Machine-learning estimates for real and hypothetical materials

ScHf2N3 in P-3m1, #164 by ML-r2SCAN => B/G 1.42
Ti2Fe17 in R-3m, #166 by ML-r2SCAN => B/G 1.97
HfZrGe2 in P4/n, #85 by ML-r2SCAN => B/G 1.93
Hf2MgZnGa2AgGe in P4/mmm, #123 by ML-r2SCAN => B/G 1.82
Pd4SnGe3 in Pm, #6 by ML-r2SCAN => B/G 2.77
ZnPtBr6 in R-3, #148 by ML-r2SCAN => B/G 1.67
BaCoGa3 in Pm-3m, #221 by ML-r2SCAN => B/G 1.48
Sr2Ca2CoP2Au in Cc, #9 by ML-r2SCAN => B/G 1.87
ScCu4P2 in P4_2/mnm, #136 by ML-r2SCAN => B/G 2.30
Mo2CaYO6 in P2_1/c, #14 by ML-r2SCAN => B/G 2.30
Sc2CuRh in P4/mmm, #123 by ML-r2SCAN => B/G 2.56
BaZn2Sb2 in P4/nmm, #129 by ML-r2SCAN => B/G 2.37
Sb12MoO33 in C2, #5 by ML-r2SCAN => B/G 1.77
C14H16CuTa8O10 in P-1 by ML-r2SCAN+rVV10 => B/G 1.90
ZrTaGe6Ru2Au in P4/mmm, #123 by ML-r2SCAN => B/G 2.08
Ti6RhGe2 in P-62m by ML-r2SCAN => B/G 2.06
Ca3Zn2O4Br2 in I4/mmm, #139 by ML-r2SCAN+rVV10 => B/G 1.73
Ta3Al3Cu4Sb in I4/mmm, #139 by ML-r2SCAN => B/G 1.98
NaCuGeSb in P4/nmm, #129 by ML-r2SCAN => B/G 2.28
CaZnRhSi2 in P4mm by ML-r2SCAN => B/G 2.44
SrAl3CuAg5 in P4mm, #99 by ML-r2SCAN => B/G 2.90
Ba3Cu2Ge2C4 in P-3m1, #164 by ML-r2SCAN+rVV10 => B/G 1.94
Ca2MgGeS4 in P3m1 by ML-r2SCAN+rVV10 => B/G 1.75
gamma-MnP4 by ML-r2SCAN => B/G 1.123
TlNbF6 in R-3, #148 by ML-r2SCAN => B/G 2.42
Zr4W5Rh in P4/mmm, #123 by ML-r2SCAN => B/G 2.86
LaAlCr2Ge in P-1, #2 by ML-r2SCAN => B/G 1.47
CeNiTl in P-62m, #189 by ML-r2SCAN => B/G 2.60
Sc3AgZn2 in P4/mmm, #123 by ML-r2SCAN => B/G 1.92
CaBFeC2 in I-4m2, #119 by ML-r2SCAN => B/G 1.68
CsPd3S4 in P6/mmm by ML-r2SCAN => B/G 2.24
MnRh2Ga3 in Cmmm, #65 by ML-r2SCAN => B/G 2.54